Machine-learning estimates, not calculations

ML-predicted HSE06 gives one O atom in an interstitial position in the first coordination shell of In on the Hf sublattice in monoclinic HfO2 (remark: shallow levels aren't counted) a E(0/-1) − E_VBM of 1.29 eV.
ML-estimated HSE06 gives Li at a site normally held by Zr and Si on the O sublattice side by side in monoclinic ZrO2 (remark: shallow levels aren't counted) a (-1/-3) level measured from the valence band maximum of 3.87 eV.
estimated HSE06 predicts that the O_N-Ta_Al complex in wurtzite AlN in P63mc (remark: shallow levels aren't counted) has a position of the +2/+1 level above the VBM of 3.27 eV.